Surrogate-model predictions

[ML-estimated r2SCAN meta-GGA] rutile germanium dioxide, Mn hopping between interstitial positions, q = +3: migration barrier = 0.94 eV
[surrogate HSE06 hybrid DFT] 4H-silicon carbide, As hopping between interstitial positions, q = 0: migration barrier = 1.53 eV
[surrogate r2SCAN meta-GGA] zinc-blende gallium phosphide, vacancy-assisted diffusion of substitutional I on P sites, q = -1: migration barrier = 3.15 eV
[ML-estimated r2SCAN meta-GGA] WC-type tantalum nitride, vacancy-assisted diffusion of substitutional Be on N sites: migration barrier = 4.26 eV
[ML-predicted r2SCAN meta-GGA] tetragonal tin monoxide, Cr hopping between interstitial positions, q = +2: migration barrier = 0.82 eV
[ML-r2SCAN meta-GGA] TiO2 (space group P42/mnm), Mo migration by the interstitial mechanism, rutile, charge +6: migration barrier = 1.34 eV
[surrogate r2SCAN meta-GGA] zinc-blende ZnSe, Sn hopping between interstitial positions, q = +2: migration barrier = 0.97 eV
[ML-estimated HSE06 hybrid DFT] garnet YAG, W hopping between interstitial positions, q = 0: migration barrier = 1.3 eV
[estimated r2SCAN meta-GGA] rhombohedral lithium tantalate, B hopping between interstitial positions, q = -1: migration barrier = 1.29 eV
[surrogate r2SCAN meta-GGA] zinc-blende ZnS, Pd hopping between interstitial positions, q = 0: migration barrier = 0.56 eV
[ML-estimated HSE06 hybrid DFT] orthorhombic disilicon dinitride oxide, Cr hopping between interstitial positions, q = 0: migration barrier = 0.45 eV
[estimated r2SCAN meta-GGA] orthorhombic nickel monosilicide, F hopping between interstitial positions: migration barrier = 0.51 eV